{"compound": "LiCuAl2S4", "space_group": "I-42m", "method": "ML-DFT (r2SCAN)", "IR intensity of the most intense mode [km/mol]": 1486}
{"compound": "RbY2AsS2", "space_group": "P-3m1", "method": "ML-r2SCAN and HSE06", "IR intensity of the most intense mode [km/mol]": 1532}
{"compound": "ScNO3", "space_group": "R-3", "method": "ML-r2SCAN+U and HSE06", "IR intensity of the most intense mode [km/mol]": 2251}
{"compound": "BaRa6Sr2O9", "space_group": "P21/c", "method": "ML-DFT (r2SCAN)", "IR intensity of the most intense mode [km/mol]": 2389}